Estimates, from a fitted model

For each compound: ML-estimated volume per atom [Å³]; ML-estimated formation enthalpy [eV per atom]
CsNpV6W2O18 = 11.75 -2.6
Ag2U2SiO8F2 = 14.49 -2.7
Rb2U2B12H6O23 = 12.02 -2.4
LaInUO6 = 14.28 -3.1
Pa3Ir10Pd3 = 16.28 -0.69